Estimated by a model fitted to DFT

[surrogate r2SCAN+rVV10] AlB2-type YSi2(11-20) on a CaI2(0001) substrate (remark: this method failed a lab check: work of separation): work of separation = 0.27 J m-2
[surrogate r2SCAN+rVV10] Ni5Ge3(100) on a PbClF(001) substrate (remark: this method failed a lab check: work of separation): work of separation = 0.74 J m-2